The numbers that follow are not calculations or measurements: all are machine-learned estimates of what the specified method would give. Some random noise has been added.

For reference, the surrogate r2SCAN segregation energy (minimum dopant energy over interface sites minus its energy within the semiconductor) for an interstitial F atom located at the SiGe(110)/W (bcc) boundary (remark: an idealized interface) is -0.4 eV.
The surrogate r2SCAN value of the segregation energy (dopant energy at the best interface site minus that inside the semiconductor) for Ge occupying one Si site at the Si(001) face beneath a layer of GdSi2 (remark: an idealized interface) is -0.1 eV.
The surrogate r2SCAN value of the dopant segregation energy for the In_Si substitutional defect at the boundary between Si(111) and a film of ReSi (remark: an idealized interface) is -1.3 eV.
In surrogate r2SCAN, the segregation energy (negative when the best interface site is more stable than a site inside the semiconductor) associated with substitutional Te where Ti3Sb meets Si(001) (remark: an idealized interface) is -1.6 eV.
